Estimates, from a fitted model

Columns: ML-estimated volume per atom [Å³]; ML-estimated formation energy [eV/atom]; ML-estimated Debye temperature [K]; ML-estimated highest optical mode frequency [cm^-1]
Fe₇Te₈: 20.9 -0.13 190 242
Mn3V2Ge3O12: 10.91 -2.2 500 782
Hg₃Se₂F₂: 20.7 -0.9 140 331
NbCo₅: 12.17 -0.11 430 313
BaSiSnO₅: 14.03 -2.8 420 1007
Sr₃Al₄O₉: 14.75 -3.4 450 908
Cs₂ZnCdCl₆: 28.2 -1.8 210 294
H₅PbC₂SeClN₆: 12.65 0.01 220 3569
TlBrO4: 16.93 -0.24 180 830
Ba₂InFeO₅ (Imma, #74): 15.60 -2.4 360 684
K₂Sb₄O₁₁: 14.49 -1.8 400 857
AlCa₃N₃: 15.09 -1.2 530 725
Eu₇In₄As₉: 27.4 -1.1 210 200
CdF₈C₄NCl₃: 16.41 -1.3 180 1544
Eu4TaS8Cl: 22.7 -1.9 240 393
La₃In₄Cl: 28.0 -1.0 210 204
ZnCo₆P₆: 12.23 -0.51 510 454
CsInPbI₆: 45.5 -0.9 92 153
TbCu₀.₉₅V₀.₀₅H₃SO₇: 10.48 -1.8 390 2825
Tc₂Mg₃: 17.70 0.02 330 356
Pr₂GeCN₂O₄: 13.99 -2.3 380 1680
SmSiIn: 23.0 -0.63 300 318
Sr₀.₃Ba₀.₇LaN₂: 20.3 -1.2 280 663
RbFe₂Ge₃H₂N₃O: 14.92 -0.44 320 1600
Gd0.85Lu0.15B2Rh3: 13.07 -0.71 440 567
KNd₃H₂S₂N: 20.1 -1.6 290 901
K₄SeI₂O₄: 25.5 -1.6 180 741
CaAg5: 20.1 -0.16 230 200
Zn0.7Ba0.3F2: 13.39 -3.1 340 510
YSb(AsO₄)₂: 13.68 -2.0 370 911
lithium potassium molybdate (KLiMoO₄): 16.47 -2.3 290 925
Rb₃CrO₂ (Pnma, #62): 24.7 -1.4 200 546